Estimates from a network trained on simulations for known or invented materials (not first-principles results):

Calculations on tetragonal AlCd2NaSe4 (I-42m, tetragonal) with ML-r2SCAN and r2SCAN+rVV10 yield an electronic permittivity of 5.29.
Calculations on monoclinic AgLiCl4 (P2_1/c, monoclinic) with ML-r²SCAN yield an electronic permittivity by r2SCAN of 5.73.